Surrogate-model predictions

- rhombohedral RbYS2(0001)/orthorhombic potassium aurate (001) interface: ML-predicted r²SCAN+rVV10 ideal work of separation 0 J m-2
- AgMg(110) on tantalum nitride (001) (rock salt structure): ML-predicted r²SCAN+rVV10 (remark: this method has passed no lab check, and failed one on pairs that react) ideal work of separation 1.6 J m-2
- tetragonal Nb3B2(111)/tetragonal dinickel boride (110) interface: ML-predicted r²SCAN+rVV10 ideal work of separation 4.8 J m-2
- cubic HoHg(100)/cubic copper(111) interface: ML-predicted r²SCAN+rVV10 ideal work of separation 3 J m-2